A fitted model's guesses for possibly hypothetical materials (not calculations):

Calculations on RhPb on c-BN(110) with ML-DFT-r2SCAN yield an interface energy of 3.58 J/m². Calculations on CaAu5 on SiGe(110) with ML-DFT-r2SCAN yield an interface energy of 0.34 J/m². With ML-DFT-r2SCAN, we obtain for NiGe on InAlAs2(110) an interface energy of 1.04 J/m². Calculations on AuGa2 on β-Ga2O3(010) with ML-DFT-r2SCAN yield an interface energy of 1.15 J/m². With ML-DFT-r2SCAN, we obtain for HfSi on GaN(10-10) an interface energy of 0.95 J/m². With ML-DFT-r2SCAN, we obtain for Ti2Ga3 on AlGaAs2(001) an interface energy of 0.78 J/m². Calculations on La3S4 on InGaAs2(110) with ML-DFT-r2SCAN yield an interface energy of 0.54 J/m². Calculations on Sc5Si3 on InAs(001) with ML-DFT-r2SCAN yield an interface energy of -0.56 J/m². With ML-DFT-r2SCAN, we obtain for ZrCr2 on Si(110), with segregated Ti an interface energy of -0.45 J/m². Calculations on Cu3Se2 on AlGaSb2(001) with ML-DFT-r2SCAN yield an interface energy of 0.02 J/m². Calculations on V4As3 on Si(111), with segregated Ba with ML-DFT-r2SCAN yield an interface energy of 0.82 J/m². With ML-DFT-r2SCAN, we obtain for Pd3Sn on AlP(001) an interface energy of 0.64 J/m².